Approximate values from a learned model for known or invented materials (not simulated directly).

According to ML-HSE06 + spin-orbit coupling, the In$_{0.5}$Al$_{0.125}$Ga$_{0.375}$P/GaAsP (P fraction 0.875) interface grown on AlAs$_{0.9375}$P$_{0.0625}$(110) has a predicted first layer's gap of 2.10 eV.
At the ML-DFT-r2SCAN level, Bi$_2$SO$_5$ (P2/c) (300 K) shows a lattice thermal conductivity (c) of 1.16 W/(m K).
At the ML-DFT-r2SCAN level, Pd7SnSe2 (I4/mmm) shows a highest plasma frequency of 4.20 eV.
At the ML-DFT-r2SCAN level, barytocalcite Ba$_{0.5}$Ca$_{0.5}$CO$_3$ shows a refractive index of 1.67.
According to ML-r2SCAN+rVV10, HoSmCs$_2$S$_4$ (R-3m) has an electron mass (along c) of 0.57 m_e.
At the ML-DFT-r2SCAN level, Al$_6$Ni$_6$V$_5$Hf (Cm) shows a Young's modulus of 224 GPa.
At the ML-DFT-r2SCAN level, Au$_2$RuHf (I-4m2) shows a Young's modulus of 194 GPa.
At the ML-r2SCAN+U shifted to the HSE06 gap level, GaTiO(ScO3) (Pmma) shows an onset of direct absorption at 1 per μm of 2.27 eV.